# Surrogate-model predictions for real and hypothetical materials

Calculations on barium metaniobate (Amm2) with an ML model of an optimally tuned hybrid with spin-orbit coupling yield an estimated VBM–CBM gap of 3.8 eV. With ML-r²SCAN, we obtain for the (010) surface plane of AgZnAlSe$_{3}$ (Cm) an E$_{vac}$ − E$_{VBM}$ of 5.9 eV. With ML-r2SCAN+rVV10, we obtain for a-Si$_{34.9}$Zr$_{2.6}$O$_{37.5}$N$_{25}$ (remark: a learned potential made the glass) a Young's modulus (Y) of 137 GPa. With ML-r2SCANh, we obtain for CsInTi$_{2}$O$_{6}$ (R3) (remark: without LO-TO splitting) a highest optical phonon frequency at Γ of 759 cm-1. With an ML model of the study of adsorption in HSE06+D4 (starting from r2SCAN's structures), we obtain for the (001) surface of ZnNb3Ga2 (P4/mmm) a ΔE_H* (HSE06+D4) of -0.9 eV. Calculations on the (0001) surface plane of SrPd$_{3}$Mg$_{2}$ (P6/mmm) with ML-r²SCAN yield a work function Φ of 3.1 eV. With an ML model of the study of adsorption in HSE06 (starting from r2SCAN's structures), we obtain for the (112) surface plane of BaGe$_{5}$ (Imma) a HSE06 ΔE$_{ads}$(O) of -0.4 eV. Calculations on NiAs$_{2}$ on top of Ge (111) with ML-r²SCAN yield an interfacial energy σ of 0.8 J/m². With ML-r2SCANh, we obtain for MgMn$_{16}$Pb$_{3}$S$_{20}$ (P4$_{2}$/mcm) an estimated VBM–CBM gap of 2.0 eV. With ML-HSE, we obtain for thulium(III) sulfide (P2/m) an electronic part of the relative permittivity (ε$_{el}$) of 5.8. With ML-r²SCAN, we obtain for Zr$_{2}$AgIr$_{2}$Au (P$\bar{3}$1m) a Drude plasma energy ħΩ_p of 3.7 eV. Calculations on the point defect H$_{\mathrm{i}}$ in lithium peroxide (C2/m) with ML-r2SCAN with HSE06 band edges (remark: further charges may be stable) yield an ε(1-/0) − E$_{v}$ of 2.0 eV.